Rough figures, taken from calculations and perturbed at random

A nearest-neighbor pair of titanium in place of one aluminum atom and silicon on the aluminum site in alpha-Al2O3 (space group R-3c) was studied in approximate HSE06, where its 0/-1 level, VBM-referenced equals 7.07 eV.